Rough figures, taken from calculations and perturbed at random

approximate HSE06 gives a vacancy of O next to interstitial H in monoclinic HfO2 in P21/c a (-/2-) thermodynamic transition level below the conduction band edge of 0.68 eV.
approximate HSE06 gives the (C_Si–Sc_Si) defect complex in 4H-SiC an Eb (energy released on pairing) for (C_Si-Sc_Si)⁻ formed from C_Si⁰ + Sc_Si⁻ of 0.18 eV.